A fitted model's guesses for possibly hypothetical materials (not calculations)

| Formula | Symmetry | Theory | Elastic shear modulus [GPa] |
|---|---|---|---|
| Br1 K1 O2 S1 | Pmmn | ML-r²SCAN+rVV10 | 9.7 |
| MgCuIn3 | Pnma | ML-r²SCAN+rVV10 | 21.7 |
| Cl1 F8 Fe2 Ni1 Sr1 | P2₁ | ML-r²SCAN+U | 27.3 |
| Ag2BiNi2V2O8(SbO4) | Cc | ML-r²SCAN+U | 36.2 |
| Ba1 Cl6 Mn2 | P3m1 | ML-r²SCAN+U+rVV10 | 10.7 |
| SmAl3(BO3)4 | R32 | ML-DFT-r2SCAN | 91 |
| Cr2 Ga4 La1 Pt1 | R3̄m | ML-DFT-PBEsol | 48.3 |
| Al2 Te4 V1 | C2 | ML-r²SCAN+rVV10 | 20.1 |